Estimated by a model fitted to DFT

estimated HSE06 gives the nearest-neighbour configuration of a single Sc atom replacing Si and N at an interstitial site in 4H-SiC (remark: shallow levels aren't counted) a E_C − ε(+2/+1) of 3.02 eV.
ML-predicted HSE06 predicts that Ga on La's site next to Sr on La's site in A-type La2O3 has a binding energy associated with Ga_La(+1) + Sr_La(0) → Ga_La–Sr_La(+1) of 0.55 eV.
ML-r2SCAN gives Co migration by the interstitial mechanism in LaAlO3 [R-3c] (rhombohedral, charge +1) a long-range migration barrier of 2.23 eV.
ML-HSE06 gives Ca substituting for Ga and the Ga monovacancy on neighbouring sites in beta-Ga2O3 [C2/m] a charge-conserving binding energy for Ca_Ga(-1) + v_Ga(0) → Ca_Ga–v_Ga(-1) of 0.73 eV.
ML-HSE06 gives Ge on the Ga site paired with P replacing a Ga atom in wurtzite GaN [P63mc] a E_B (neutral) of 0.27 eV.
ML-r2SCAN gives S in interstitial configuration carrying total charge -2 in Cu2O [Pn-3m] (cuprite) a migration barrier of 0.39 eV.
estimated HSE06 predicts that the Br_O substitutional defect with interstitial Li as its nearest neighbour in α-quartz SiO2 has a charge-conserving binding energy for Br_O(-1) + Li_i(+1) → Br_O–Li_i(0) of 1.85 eV.
surrogate r2SCAN gives interstitial W [+4] in YF3 (orthorhombic) a long-range migration barrier of 2.13 eV.
ML-HSE06 predicts that migration of interstitial gold in BeO [P63mc] (wurtzite, charge +1) has a migration enthalpy of 0.86 eV.
ML-HSE06 gives Ni_int in charge state +1 in ZrO2 [P42/nmc] (tetragonal) a long-range migration barrier of 1.7 eV.
ML-estimated r2SCAN predicts that substitutional As on the Co sublattice diffusing with a Co vacancy in CoSi2 [Fm-3m] (fluorite-type) has a kinetic barrier to long-range diffusion of 2.86 eV.
estimated HSE06 gives B on Ti's site next to interstitial Co in anatase TiO2 [I41/amd] an energy lowering upon pairing, B_Ti(-1) + Co_i(+1) → B_Ti–Co_i(0) of 0.75 eV.
estimated HSE06 gives the Hf-on-Al substitution as a nearest neighbour of Sn on the Al sublattice in wurtzite AlN a binding energy (positive if they attract) (Hf_Al(0) + Sn_Al(-1) → Hf_Al–Sn_Al(-1)) of 1.21 eV.
ML-estimated HSE06 gives the Be_Hf-Ca_Hf pair in HfO2 [Pca21] (remark: shallow levels aren't counted) a location of ε(-1/-2) above the valence band edge of 1.42 eV.
estimated HSE06 gives Pd on Si's site next to Sn on Si's site in diamond cubic Si an energy gain upon Pd_Si(-1) + Sn_Si(0) → Pd_Si–Sn_Si(-1) of 0.13 eV.
ML-estimated HSE06 predicts that the Sr_Zn–V_Zn complex carrying total charge -2 in ZnO (wurtzite) has a migration energy of 1.54 eV.
ML-r2SCAN predicts that P_int in charge state +1 in crystalline InGaZnO4, with Ga and Zn ordered in rows has a migration barrier of 1.11 eV.
estimated HSE06 gives a Co interstitial beside a Ti atom occupying a Si site in sinoite (Si2N2O) a pair binding energy (Ti_Si(0) + Co_i(+2) → Ti_Si–Co_i(+2)) of 0.29 eV.
surrogate HSE06 predicts that a Mg_In substitution next to a Cr_i interstitial in bixbyite In2O3 [Ia-3] has an energy released by the reaction Mg_In(-1) + Cr_i(+2) → Mg_In–Cr_i(+1) of 1.43 eV.
surrogate HSE06 predicts that the Li_i-Li_i pair in rutile GeO2 has a binding energy (Fermi level at mid-gap) of -0.09 eV.
ML-HSE06 predicts that the nearest-neighbour pair of interstitial Na and a vacancy on the Ge sublattice in diamond-cubic Ge (remark: shallow levels aren't counted) has a depth of the -2/-3 level below the CBM of 0.29 eV.
ML-HSE06 predicts that the 1NN complex of substitutional Se on the O site with Hf occupying one Si site in zircon (ZrSiO4) has a fixed-charge binding energy (q = +4) of 1.15 eV.
estimated HSE06 predicts that a complex of the Ta-on-Ga substitution and the Zn_Ga substitutional defect at nearest-neighbour separation in cubic GaAs has a binding energy (positive if they attract) (Ta_Ga(+1) + Zn_Ga(-1) → Ta_Ga–Zn_Ga(0)) of 0.33 eV.
ML-HSE06 predicts that Si on the O sublattice next to the Zn-on-Al substitution in theta-Al2O3 has a complex binding energy with E_F at mid-gap of 0.56 eV.